Estimates, from a fitted model

# ML-estimated lattice parameter a [Å]; ML-estimated incompressibility [GPa]; ML-estimated Young's modulus [GPa]; ML-estimated melting point [kelvins]
SrCa3Nb2O9 (space group P63/m), 6.36 110 146 2055
HfNbInC (space group P6$_{3}$/mmc), 3.226 170 225 2266
Nb$_{2}$SbAu (space group P6$_{3}$/mmc), 4.591 150 130 1594
S$_{0.6}$Mo$_{0.4}$B$_{2}$ (space group P6$_{3}$/mmc), 3.893 190 357 2039
DyBeAgAs2 (space group P-3m1), 4.077 76 109 1598
NbGa0.93Si1.07 (space group I41/amd), 4.808 150 243 1765
Y$_{0.2352}$Sm$_{0.5488}$Lu$_{0.196}$Bi$_{0.02}$VO$_{4}$ (space group I4$_{1}$/amd), 7.44 130 128 1971
MnTa2Ni9 (space group P4/mmm), 3.825 210 265 1694
NbSbZr (space group F-43m), 4.515 120 152 2234
Li$_{8}$SbGe$_{2}$ (space group R-3m), 5.840 32 66 1145
Al$_{0.3}$Ga$_{0.7}$P (space group F-43m), 5.379 90 132 1768
Sr$_{6}$Y$_{2}$Te$_{4}$O$_{17}$ (space group P6$_{3}$/mmc), 7.66 60 80 1599
BaGdMgFeO$_{5}$ (space group P4/mmm), 3.910 120 166 1951
Nb0.9Cu0.1Se2 (space group P-6m2), 3.722 52 73 1521
TaNiGa0.99Sn0.01 (space group P63/mmc), 4.962 190 191 1571
Mo$_{0.2}$Nb$_{0.8}$Te$_{2}$ (space group R3m), 4.792 47 65 1476